Crystal & Space group & Case & Theory & Result \\
\hline
ScZrZn2 & Fm-3m & - & ML-r2SCAN meta-GGA & reflectance (550 nm) 51.9 % \\
Sr2BeSb2 & Pnma & - & ML-r²SCAN+rVV10 & elastic constant (C11) 72 GPa \\
InxGa1−xAs (x = 0.6875)–InxAl1−xP (x = 0.8125) heterointerface, coherently strained to (001)-oriented GaAs & - & - & ML-HSE06+SOC & estimated second layer's gap 1.85 eV \\
Y2PtGe & P21/m & - & ML-r2SCAN meta-GGA & lowest plasmon 14.1 eV \\
NiCrF3 & P-1 & - & ML-r²SCAN+U+rVV10 & magnon bandwidth 54 meV \\
La2Zn10Cu3Pt & Pbcm & - & ML-r2SCAN meta-GGA & interband ε2 (1 eV) 47.6 \\
EuBi2S4 & Pnma & - & ML-r²SCAN+rVV10 & highest plasma frequency 0.71 eV \\
I4/mcm Zr2Si(001) on R-3m KHoS2(10-14) & - & - & ML-r²SCAN+rVV10 & interface dipole 1.73 eV \\
ZnIn2Se3S & P1 & 300 K & ML-r²SCAN+rVV10 & four phonon percent of heat carrying phonons scattering 9.9 \\
PbBi2Zr2O9 & Cmc21 & - & ML-r2SCAN meta-GGA & mean sound speed 2.96 km/s \\
Zn2MnReO6 & P21/c & - & ML-r²SCAN+U & elastic constant (C66) 66.6 GPa \\
Al3GaP4 & P-43m & - & ML-r2SCAN meta-GGA & largest clamped film e31f 0.045 C/m² \\
SrRh2FeAl & P4/nmm & - & ML-r2SCAN meta-GGA & elastic constant (C66) 52.1 GPa \\
Cs3B6I12S4Br & P63mc & - & ML-r²SCAN shifted to the HSE06 gap & estimated onset above band gap 0.158 eV \\
C6H16BrN & P21 & - & ML-r²SCAN+rVV10 & vibrational free energy (50 K) 208.4 meV/atom \\
Ru4InSn6 & I-42m & - & ML-r2SCAN meta-GGA & sunlight absorbed by an opaque piece 53.6 % \\